Estimated by a model fitted to DFT

When I4/mmm TaNi2(001) on Fd-3m LaMg2(100) is calculated with estimated r2SCAN+rVV10, the work of separation (WoS) is 3.3 J/m2.
We ran estimated r2SCAN+rVV10 on Fm-3m LaMg3(110) on Pnma ScAlO3(001) (remark: this method failed a lab check: work of separation) and found that its work of separation (WoS) is 1.8 J/m2.
We ran estimated r2SCAN+rVV10 on hexagonal Ti(0001) on top of cubic YH2(111) and found that its work of separation (WoS) is 2.4 J/m2.
When the Ni(001)/LiCl(110) interface is calculated with estimated r2SCAN+rVV10 (remark: this method failed a lab check: a work of adhesion's change between two substrates), the interfacial cleavage energy is 0.8 J/m2.